Machine-learning estimates, not calculations

Task: estimate the estimated HSE06 hybrid DFT result for the Cl_C–Al_Si complex in 4H-silicon carbide.
Answer: association energy (energy cost of separating the pair) for neutral pair from neutral constituents 3.68 eV

Q: What does ML-estimated HSE06 hybrid DFT give for the Li_i–Cd_Zn complex in monoclinic IGZO (InGaZnO4) [P2/m, #10] (an ordered alloy)?
A: The association energy (energy cost of separating the pair) for (Cd_Zn–Li_i)^• formed from Cd_Zn^× + Li_i^• is 0.08 eV.

Q: What does estimated HSE06 hybrid DFT give for the Si_W–Ca_W complex in 2H-tungsten diselenide?
A: The association energy (energy cost of separating the pair) for (Ca_W–Si_W)′ formed from Ca_W′ + Si_W^× is 0.9 eV.

Task: estimate the ML-HSE06 hybrid DFT result for the K_i–Ba_Ga complex in gallium arsenide (GaAs).
Answer: association energy (energy cost of separating the pair) for (Ba_Ga–K_i)^× formed from Ba_Ga′ + K_i^• 0.5 eV

Q: What does ML-HSE06 hybrid DFT give for the Li_i–Na_Hf complex in ferroelectric orthorhombic hafnia?
A: The association energy (energy cost of separating the pair) for (Na_Hf–Li_i)′′′′ formed from Na_Hf′′′ + Li_i′ is 0.22 eV.

Task: estimate the estimated HSE06 hybrid DFT result for In on Ga's site next to interstitial Cr in beta-Ga2O3 [C2/m].
Answer: association energy (energy cost of separating the pair) for (In_Ga–Cr_i)^•• formed from In_Ga^× + Cr_i^•• -0.01 eV

Task: estimate the ML-estimated HSE06 hybrid DFT result for the Mn_i–C_Al complex in alpha-aluminum oxide.
Answer: association energy (energy cost of separating the pair) for (C_Al–Mn_i)′′ formed from C_Al′′ + Mn_i^× 4.53 eV

Task: estimate the ML-predicted HSE06 hybrid DFT result for the O_Si–B_Si complex in alpha-quartz silica [P3221, #154].
Answer: association energy (energy cost of separating the pair) for neutral pair from neutral constituents 2.28 eV

Q: What does ML-estimated HSE06 hybrid DFT give for the Cr_i–Lu_Si complex in sinoite (disilicon dinitride oxide)?
A: The association energy (energy cost of separating the pair) for neutral pair from neutral constituents is 3.72 eV.

Q: What does ML-HSE06 hybrid DFT give for the V_Zr–Mg_Zr complex in monoclinic zirconium dioxide?
A: The association energy (energy cost of separating the pair) for (Mg_Zr–V_Zr)′′′′ formed from Mg_Zr′′ + V_Zr′′ is 0.16 eV.

Task: estimate the ML-predicted HSE06 hybrid DFT result for the Be_Zr–Al_Zr complex in monoclinic ordered Hf0.5Zr0.5O2 [Pc, #7] (an ordered alloy).
Answer: association energy (energy cost of separating the pair) for (Al_Zr–Be_Zr)^• formed from Al_Zr^× + Be_Zr^• 1.33 eV

Task: estimate the estimated HSE06 hybrid DFT result for As on Mg's site next to Y on Mg's site in MgO [Fm-3m].
Answer: association energy (energy cost of separating the pair) for (As_Mg–Y_Mg)^••• formed from As_Mg^•• + Y_Mg^• -0.61 eV

Q: What does estimated HSE06 hybrid DFT give for the Sb_Ge–Ca_Ge complex in tetragonal germania?
A: The association energy (energy cost of separating the pair) for neutral pair from neutral constituents is 3.38 eV.

Q: What does ML-HSE06 hybrid DFT give for the V_P–Cl_P complex in gallium phosphide (GaP)?
A: The association energy (energy cost of separating the pair) for (Cl_P–V_P)^× formed from Cl_P^• + V_P′ is 1.23 eV.

Q: What does surrogate HSE06 hybrid DFT give for the Li_Cd–As_Te complex in cadmium telluride (CdTe)?
A: The association energy (energy cost of separating the pair) for (As_Te–Li_Cd)′′ formed from As_Te′ + Li_Cd′ is -0.36 eV.

Task: estimate the ML-HSE06 hybrid DFT result for As on N's site next to Se on N's site in wurtzite GaN [P63mc].
Answer: association energy (energy cost of separating the pair) for Fermi level in the middle of the gap 0 eV

Q: What does ML-HSE06 hybrid DFT give for the Be_i–Ge_Zn complex in zinc oxide (ZnO)?
A: The association energy (energy cost of separating the pair) for Fermi level at the conduction band minimum is 0.71 eV.

Task: estimate the ML-estimated HSE06 hybrid DFT result for the O_i–Mg_Si complex in silicon (Si).
Answer: association energy (energy cost of separating the pair) for Fermi level in the middle of the gap 1.09 eV

Task: estimate the ML-predicted HSE06 hybrid DFT result for As on Al's site next to Be on Al's site in wurtzite AlN [P63mc].
Answer: association energy (energy cost of separating the pair) for Fermi level at the conduction band minimum -0.65 eV

Task: estimate the ML-estimated HSE06 hybrid DFT result for the Ba_Hf–Ba_Hf complex in zircon-type hafnium silicate.
Answer: association energy (energy cost of separating the pair) for (Ba_Hf–Ba_Hf)′′′′ formed from Ba_Hf′′ + Ba_Hf′′ -0.8 eV

Task: estimate the surrogate HSE06 hybrid DFT result for the V_N–Na_Si complex in β-silicon nitride.
Answer: association energy (energy cost of separating the pair) for Fermi level at the conduction band minimum -0.9 eV

Q: What does surrogate HSE06 hybrid DFT give for the Zn_S–Hf_Zn complex in zincblende zinc sulphide?
A: The association energy (energy cost of separating the pair) for (Hf_Zn–Zn_S)^• formed from Hf_Zn^• + Zn_S^× is 1.62 eV.

Q: What does estimated HSE06 hybrid DFT give for Ga on Si's site next to interstitial Mn in zinc-blende SiGe [F-43m] (an ordered alloy)?
A: The association energy (energy cost of separating the pair) for (Ga_Si–Mn_i)^• formed from Ga_Si′ + Mn_i^•• is 0.83 eV.

Task: estimate the ML-estimated HSE06 hybrid DFT result for the La_Ga–Cu_Ga complex in CuAu-type In0.5Ga0.5As (an ordered alloy).
Answer: association energy (energy cost of separating the pair) for (Cu_Ga–La_Ga)′′ formed from Cu_Ga′′ + La_Ga^× 0.07 eV